Rough figures, taken from calculations and perturbed at random

formula, space group, case, method, remark, result
zinc-blende AlAs, -, -2 state of mobile interstitial C, approximate r2SCAN, -, migration barrier (in all three dimensions) 0.39 eV
SnO2, P42/mnm, "C hopping via vacancies, rutile, on O's site, paired with a vacancy of O, charge 0, unpaired electrons: 2", approximate HSE06, "At the lowest form or the saddle a carrier is only weakly bound, and spreads over much of the supercell", activation energy for migration (along [0 0 1]) 2.62 eV
Cu2O, -, "interstitial Ni atoms in charge state +1, cuprite, unpaired electrons: 1", approximate r2SCAN, -, migration enthalpy (in all three dimensions) 0.61 eV
ZnTe, -, "H interstitial [+1], zinc-blende", approximate HSE06, -, migration barrier (in all three dimensions) 0.42 eV
AlN, -, "C substituting N and migrating via a N vacancy with charge +2, wurtzite", approximate r2SCAN, -, migration barrier (within the (0 0 1) plane) 3.17 eV
ZnO, P63mc, "K migration by the interstitial mechanism, wurtzite, charge +1", approximate HSE06, -, energy barrier for diffusion (excluding formation) (within the (0 0 1) plane) 0.8 eV
wurtzite GaN, -, "Ti_int, q = +3, unpaired electrons: 1", approximate HSE06, -, migration barrier (within the (0 0 1) plane) 2.24 eV
fcc Rh, -, Rh-site Mg with an adjacent Rh vacancy, approximate r2SCAN, -, activation energy for migration (in all three dimensions) 2.57 eV
MgO, Fm-3m, "Cl migration by the interstitial mechanism, rock-salt, charge -1", approximate HSE06, -, migration barrier (in all three dimensions) 1.2 eV
SiGe, F-43m, "diffusing Ga interstitials with charge +1, ordered zinc-blende", approximate HSE06, -, activation energy for migration (in all three dimensions) 1.51 eV
Ga2O3, C2/m, "interstitial C diffusion, β-phase, charge +4", approximate HSE06, -, migration enthalpy (along [0 1 0]) 1.38 eV
TaC, -, "Cu_Ta–V_Ta complex, rock-salt", approximate r2SCAN, -, diffusion barrier (in all three dimensions) 3.82 eV
HfO2, P21/c, "interstitial Cr with charge +3, monoclinic, unpaired electrons: 3", approximate r2SCAN, -, migration barrier (along [1 0 1]) 2.34 eV
ZnS, F-43m, "K(i)(+1), zinc-blende", approximate r2SCAN, "The lowest form's or the saddle's largest moves, in the smaller cell and then in HSE06, add up to over 0.8 Å, so HSE06's value is less sure", kinetic barrier to long-range diffusion (in all three dimensions) 0.22 eV
ZnSe, -, "Zr_int in charge state +1, zinc-blende, unpaired electrons: 3", approximate r2SCAN, "The search reached its limit of time before it had tried every likely hop, so a lower path is likelier than usual; If the spin changes on the way, to 1 unpaired electrons, the barrier in r2SCAN could be as low as 0.78 eV", long-range migration barrier (in all three dimensions) 1.86 eV
fcc Pt, -, W_Pt + V_Pt complex, approximate r2SCAN, -, migration barrier (in all three dimensions) 2.72 eV